Formula  Symmetry  Case  Theory  Remark  Result
Ag(001)/LaOBr(001) interface  -  -  ML-r²SCAN+rVV10  this method failed a lab check  ideal work of separation (W_sep) 0.38 J m⁻²
CaAu₂Ga(100) surface  No. 62  -  ML-DFT (r2SCAN)  -  vacuum work function 3.06 eV
Sc₂Si₂O₇(100) surface  No. 14  -  ML-DFT (r2SCAN)  -  E_vac − E_VBM 7.84 eV
ReGa₃₁Sb₈P₂₄  No. 160  -  ML-r²SCAN+rVV10  -  modulus of rigidity (G) 50 GPa
CsTbMnS₃(001) surface  No. 138  -  ML-r²SCAN+rVV10  -  surface energy per unit area 0.35 J m⁻²
amorphous Si₁₈.₇Hf₁₂.₇Al₈.₃O₃₀.₁N₃₀.₁  -  -  ML-r²SCAN with HSE06's shift  a learned potential made the glass; this method failed a lab check  estimated optical band gap (Tauc) 4.06 eV
Cu₃PO₄(100) surface  No. 97  -  ML-DFT (r2SCAN)  -  E_vac − E_VBM 5.25 eV
Rb₄NaF₆(101̄10) surface  No. 167  -  ML-DFT (r2SCAN)  -  vacuum work function 5.11 eV
amorphous silver-tellurium (53 at.% Ag and 47 at.% Te)  -  -  ML-r²SCAN with HSE06's shift  a learned potential made the glass; this method failed a lab check  estimated optical band gap (Tauc) 0.90 eV
H₁₃C₁₄N₂O₂  No. 15  -  ML-DFT (r2SCAN)  -  directionally averaged lattice thermal conductivity κl at 300 K for a monoisotopic composition (Peierls–Boltzmann equation, r2SCAN) 1.58 W/(m·K)
PdTi₂O₆(100) surface  No. 136  -  ML-DFT (r2SCAN)  -  E_vac − E_VBM 7.54 eV
Au₂V₂Ru(101) surface  No. 139  -  an ML model of the study of adsorption in HSE06 (starting from r²SCAN's structures)  -  hydrogen adsorption energy calculated with the HSE06 hybrid functional -0.73 eV
LiNaV₂O₄F₄  No. 5  -  ML-DFT (r2SCAN)  -  optical permittivity ε_opt 3.14
RbY(PO₃)Cl₂(010) surface  No. 2  from the bulk band edges  ML-DFT (r2SCAN)  -  E_vac − E_VBM 6.45 eV
ML InSe/CoSi₂(110)  -  -  ML-r²SCAN+rVV10  -  unrelaxed interfacial cleavage energy 0.61 J m⁻²
Si₂₂H₂₀CdN₆O₁₀  No. 2  -  ML-r²SCAN+rVV10  -  hole effective mass 4.5 mₑ
Li₄Ca₂MgSi₂N₆  No. 12  substitutional copper on the magnesium site  ML-hybrid DFT (HSE06)  further charges may be stable  (0/1+) thermodynamic transition level above the valence band edge 0.87 eV
YTaO₄  No. 13  temperature: 300  ML-DFT (r2SCAN)  -  directionally averaged lattice thermal conductivity κl at 300 K for a monoisotopic composition (Peierls–Boltzmann equation, r2SCAN) 7.0 W/(m·K)
BaLaCuTe₃  No. 62  -  ML-r²SCAN+rVV10  -  hole effective mass 0.82 mₑ
ordered In₀.₂₅Ga₁.₇₅O₃  No. 2  -  ML-DFT (r2SCAN)  -  electron band mass 0.267 mₑ
YPt2Co  P6222  Pt migration by the interstitial mechanism, path: the easiest  ML-r²SCAN on a learned potential's paths  -  E_mig 0.69 eV
Pt₃CoIr₂Al₃  No. 189  -  ML-DFT (r2SCAN)  -  modulus of rigidity (G) 82 GPa
ZrNi2Si2 on β-Ga2O3(001)  -  -  ML-r²SCAN with HSE06 band edges  this method failed a lab check  barrier height ΦBn 0.18 eV
a-HfSiO₄/crystalline HfC interface  -  -  ML-DFT (r2SCAN)  a learned potential made the glass; this method failed a lab check  EWF 4.71 eV